Estimated by a model fitted to DFT

[ML-predicted r2SCAN+rVV10] film of CsCl-type TiRe(110) on tetragonal cadmium tin arsenide (101) (remark: this method failed a lab check: work of separation): work of separation W_sep = 2.77 J m-2
[ML-predicted r2SCAN+rVV10] film of cubic zirconium nitride (100) on rhombohedral LaCuO2(11-20) (remark: this method failed a lab check: work of separation): work of separation W_sep = 1.47 J m-2
[ML-predicted r2SCAN+rVV10] film of orthorhombic IrGe(101) on 3C-Ag(110): work of separation W_sep = 2.19 J m-2
[ML-predicted r2SCAN+rVV10] film of orthorhombic vanadium monoboride (111) on P-Ti3AlC(100): work of separation W_sep = 4.4 J m-2
[ML-predicted r2SCAN+rVV10] film of hexagonal titanium(10-10) on cubic SrTl(110): work of separation W_sep = 2.1 J m-2
[ML-predicted r2SCAN+rVV10] film of cubic V3Sb(110) on tantalum nitride (11-20) [P-6m2]: work of separation W_sep = 5.13 J m-2
[ML-predicted r2SCAN+rVV10] film of hexagonal AuSn(0001) on cubic copper(I) chloride (111)A (remark: this method failed a lab check: work of separation): work of separation W_sep = 1 J m-2
[ML-predicted r2SCAN+rVV10] cadmium(0001)/potassium magnesium fluoride (110) stack (remark: this method failed a lab check: a work of adhesion's change between two substrates): work of separation W_sep = 0.36 J m-2